Surrogate-model predictions

ML-r2SCAN+rVV10 predicts that W(100) (Im-3m) on an IrO<sub>2</sub>(100) (P4<sub>2</sub>/mnm) substrate has a work of separation of 5.4 J/m².
ML-r2SCAN+rVV10 gives ScB<sub>2</sub>(0001) (P6/mmm) on a Ba<sub>4</sub>Sb<sub>2</sub>O(001) (I4/mmm) substrate (remark: this method failed a lab check: work of separation) a work of separation of 1.4 J/m².
ML-r2SCAN+rVV10 gives HoS(100) (Fm-3m) on a NaCl(100) (Fm-3m) substrate (remark: this method failed a lab check: work of separation) a work of separation of 0.87 J/m².
ML-r2SCAN+rVV10 gives Y<sub>2</sub>Ge<sub>2</sub>O<sub>7</sub>(001) (P4<sub>3</sub>2<sub>1</sub>2) on an AgSbF<sub>6</sub>(100) (Ia-3) substrate a work of separation of 1.18 J/m².
ML-r2SCAN+rVV10 predicts that BAsO<sub>4</sub>(100) (I-4) on a PrBr<sub>3</sub>(11-20) (P6<sub>3</sub>/m) substrate has a work of separation of 0.26 J/m².
ML-r2SCAN+rVV10 gives Ta<sub>2</sub>Te<sub>3</sub>(20-1) (C2/m) on a Ni<sub>3</sub>Si(100) (Pm-3m) substrate a work of separation of 1.75 J/m².
ML-r2SCAN+rVV10 predicts that LaRh(001) (Cmcm) on a LiI(100) (Fm-3m) substrate (remark: this method failed a lab check: work of separation) has a work of separation of 0.63 J/m².
ML-r2SCAN+rVV10 predicts that P-6m2 MoP(10-10) on P-3m1 SrMg2As2(0001) (remark: this method failed a lab check: work of separation) has a work of separation of 1.13 J/m².